| Crystal | Functional | Remark | Threshold-voltage change (ΔVTH) [V] |
|---|---|---|---|
| a-SiO2/a-HfO2 (oxide layer: 75% P + 25% Sc) | ML-DFT (r2SCAN) | a learned potential made the glass; this method failed a lab check; the HfO2 is largely crystalline | -0.395 |
| a-SiO2/a-HfO2 (oxide layer: 50% Ba + 50% P) | ML-DFT (r2SCAN) | a learned potential made the glass; this method failed a lab check; the HfO2 is largely crystalline | -0.846 |
| a-SiO2/a-HfO2 (oxide layer: 50% Sc + 50% V) | ML-DFT (r2SCAN) | a learned potential made the glass; this method failed a lab check; the HfO2 is largely crystalline | -0.157 |
| a-SiO2/a-HfO2 (oxide layer: 75% V + 25% Lu) | ML-DFT (r2SCAN) | a learned potential made the glass; this method failed a lab check; the HfO2 is largely crystalline | -0.147 |
| amorphous SiO2/HfO2 with an oxide layer of 75% W and 25% C | ML-DFT (r2SCAN) | a learned potential made the glass; this method failed a lab check; the HfO2 is largely crystalline | -0.266 |
| a-SiO2/a-HfO2 (oxide layer: 75% Nb + 25% Te) | ML-DFT (r2SCAN) | a learned potential made the glass; this method failed a lab check; the HfO2 is largely crystalline | -0.476 |
| amorphous SiO2/HfO2 with an oxide layer of 75% Be and 25% Nb | ML-DFT (r2SCAN) | a learned potential made the glass; this method failed a lab check; the HfO2 is largely crystalline | 0.086 |
| a-SiO2/a-HfO2 (oxide layer: 75% Mo + 25% Hg) | ML-DFT (r2SCAN) | a learned potential made the glass; this method failed a lab check; the HfO2 is largely crystalline | -0.533 |
| amorphous SiO2/HfO2 with an oxide layer of Ho | ML-DFT (r2SCAN) | a learned potential made the glass; this method failed a lab check; the HfO2 is largely crystalline | -0.340 |
| amorphous SiO2/HfO2 with an oxide layer of 50% Lu and 50% Tl | ML-DFT (r2SCAN) | a learned potential made the glass; this method failed a lab check; the HfO2 is largely crystalline | -0.742 |
| a-SiO2/a-HfO2 (oxide layer: 75% Lu + 25% Ga) | ML-DFT (r2SCAN) | a learned potential made the glass; this method failed a lab check; the HfO2 is largely crystalline | -0.171 |
| a-SiO2/a-HfO2 (oxide layer: 75% Cs + 25% Mo) | ML-DFT (r2SCAN) | a learned potential made the glass; this method failed a lab check; the HfO2 is largely crystalline | -1.741 |
| amorphous SiO2/HfO2 stack with an oxide layer whose cations are 50% beryllium and 50% magnesium at a combined areal density of 10.9×10¹⁴ cm⁻² | ML-DFT (r2SCAN) | a learned potential made the glass; this method failed a lab check; the HfO2 is largely crystalline | -0.148 |
| a-SiO2/a-HfO2 (oxide layer: 75% La + 25% Sm) | ML-DFT (r2SCAN) | a learned potential made the glass; this method failed a lab check; the HfO2 is largely crystalline | -0.613 |
| a-SiO2/a-HfO2 (oxide layer: 75% Sc + 25% Sr) | ML-DFT (r2SCAN) | a learned potential made the glass; this method failed a lab check; the HfO2 is largely crystalline | -0.453 |
| a-SiO2/a-HfO2 (oxide layer: 50% Ho + 50% Tl) | ML-DFT (r2SCAN) | a learned potential made the glass; this method failed a lab check; the HfO2 is largely crystalline | -0.776 |